Machine-learning estimates for materials that may not exist (not calculations)

Zr5Si3 on 3C-SiC(001)
functional: ML-r2SCAN
interface energy per unit area: 1.99 J m⁻²

PdCoO₂ contact to AlN(0001)
functional: ML-r2SCAN
interface energy per unit area: -3.84 J m⁻²

Ta on CdZnTe2(110)
functional: ML-r2SCAN
interface energy per unit area: 0.90 J m⁻²

Y₃Ge₅ contact to 4H-SiC(0001)
functional: ML-r2SCAN
interface energy per unit area: 1.56 J m⁻²

Hf5Si3 on Si(001), with segregated Ge
functional: ML-r2SCAN
interface energy per unit area: 1.02 J m⁻²

ScRu contact to β-Ga₂O₃(001)
functional: ML-r2SCAN
interface energy per unit area: -2.19 J m⁻²

Ta₃Au contact to ZnSe(001)
functional: ML-r2SCAN
interface energy per unit area: 0.85 J m⁻²

Ti₃Pd₅ contact to ZnTe(110)
functional: ML-r2SCAN
interface energy per unit area: 0.52 J m⁻²

LaTe contact to 6H-SiC(0001̄)
functional: ML-r2SCAN
interface energy per unit area: 1.94 J m⁻²

ScNi₂Ga contact to AlN(0001)
functional: ML-r2SCAN
interface energy per unit area: 1.38 J m⁻²

TiB2 on Si(111)
functional: ML-r2SCAN
interface energy per unit area: 2.08 J m⁻²

ZrRuSi on ZnS(110)
functional: ML-r2SCAN
interface energy per unit area: 0.45 J m⁻²

Ta₅B₆ contact to AlSb(001)
functional: ML-r2SCAN
interface energy per unit area: 1.63 J m⁻²

NbB₂ contact to AlGaAs₂(001)
functional: ML-r2SCAN
interface energy per unit area: 1.37 J m⁻²

RhPb₂ contact to Si(001)
functional: ML-r2SCAN
interface energy per unit area: 0.17 J m⁻²

La₃S₄ contact to AlGaSb₂(110)
functional: ML-r2SCAN
interface energy per unit area: 0.48 J m⁻²